crystal, space group, method, vibrational free energy (100 K) [meV/atom]
tetragonal Ag₂CuSnS₄ (silver copper tin sulfide), "I4̄, No. 82", ML-r2SCAN, 25.2
rhombohedral Al₁₄Si₂Sn₇W, "R3m, No. 160", ML-r2SCAN, 34.9
orthorhombic CrPb₂O₄Cl, "Pbcm, No. 57", ML-r2SCAN+U, 49.2
La2CO4Se, Pbcm, ML-r2SCAN, 72.1
orthorhombic CaMgPt intermetallic, "Pnma, No. 62", ML-r2SCAN, 23.5
Cs2Pt3Se4, Fmmm, ML-r2SCAN+rVV10, 13.8
monoclinic Fe₈NbMg₈Sb₇O₄₀, "C2/c, No. 15", ML-r2SCAN+U, 71.1
monoclinic NbMgCaO₄F, "C2/c, No. 15", ML-r2SCAN, 64.2
orthorhombic BaGeOF₄, "Pbcm, No. 57", ML-r2SCAN, 54.3
triclinic C₈H₈OS₂, "P1̄, No. 2", ML-r2SCAN, 199.0
ScMgAuGa, Amm2, ML-r2SCAN, 23.6
rhombohedral ordered Hf₀.₉₃₇₅Ti₀.₀₆₂₅O₂, "R3m, No. 160", ML-r2SCAN+rVV10, 66.4
rhombohedral Bi₆O₈Se, "R3̄, No. 148", ML-r2SCAN, 37.8
Li2P2S6, P21/m, ML-r2SCAN, 46.9
Ta2W4Se11S6, P21/c, ML-r2SCAN+rVV10, 33.9
monoclinic RhIr₇K₈C₁₆N₁₆, "P2₁, No. 4", ML-r2SCAN, 85.5
trigonal MnY₆Ge₂Se₁₄, "P3, No. 143", ML-r2SCAN, 21.1
orthorhombic SrTeS₃, "Pna2₁, No. 33", ML-r2SCAN+rVV10, 24.3
tetragonal Sr₂Ca₂As₂O, "I4/mmm, No. 139", ML-r2SCAN+rVV10, 27.4
rhombohedral Ca₂SmNbO₆ (calcium samarium niobium oxide), "R3m, No. 160", ML-r2SCAN, 58.1
tetragonal C₂₄H₂₀BK, "I4̄2m, No. 121", ML-r2SCAN+rVV10, 207.0
trigonal InCaTe (indium calcium telluride), "P3̄m1, No. 164", ML-r2SCAN+rVV10, 11.1
trigonal Ni₂GeP, "P312, No. 149", ML-r2SCAN, 36.3
monoclinic YLa₁₉C₆N₃O₈, "Cm, No. 8", ML-r2SCAN, 34.3
V3S4, P63/m, ML-r2SCAN, 44.6
orthorhombic Hg₂SnSe₄ (mercury tin selenide), "P2₁2₁2₁, No. 19", ML-r2SCAN+rVV10, 10.5
Sc3Ga3Ag6Te12Se, P-1, ML-r2SCAN+rVV10, 11.3
hexagonal Sc₂Se₃O₉, "P6₃/m, No. 176", ML-r2SCAN, 66.1
Zn8Cd2Te2IrO16, P21/c, ML-r2SCAN, 55.3
Tl2GeSI2, Cmc21, ML-r2SCAN+rVV10, 3.4
rhombohedral BaHgO₂ (barium mercury oxide), "R3̄m, No. 166", ML-r2SCAN, 34.8
monoclinic Al₂Se₃O₉, "P2₁/c, No. 14", ML-r2SCAN, 77.1